According to ML-r2SCAN+rVV10 with HSE06 band edges, an YB4(100)/SrUO4(01-12) Schottky contact (remark: this method failed a lab check) has an electron barrier of 0.50 eV. At the ML-DFT (r2SCAN) level, intermetallic ReBe2 [P6/mmm, #191] shows a shear modulus of 162 GPa. At the ML-r2SCAN+rVV10 level, two-layer TiOCl (remark: this method failed a lab check) shows a work of separation of 0.223 J/m². At the ML model of the study of a defect (r2SCAN, against HSE06's band edges) level, the O_P defect in BeP2 (beryllium diphosphide) [C2/c, #15] (remark: further charges may be stable) shows a defect's formation energy in mid-gap, under the growth that favours it of 3.47 eV. At the ML-r2SCAN+rVV10 level, CuAu(101) grown on InF3(01-12) (remark: this method failed a lab check) shows a work of separation of 0.75 J/m². At the ML-r2SCAN+rVV10 level, Bi(0001) on ZrO2(210) (polar orthorhombic hafnia structure) (remark: this method failed a lab check) shows a work of separation of 0.48 J/m². According to ML-DFT (r2SCAN), LuPr2As2PS9 [P4/mbm, #127] has a static dielectric constant of 12.5. According to ML-r2SCAN with HSE06's shift, non-crystalline Ge26Te29S45 (at.%) (remark: a learned potential made the glass; this method failed a lab check) has a predicted Tauc gap of 1.16 eV.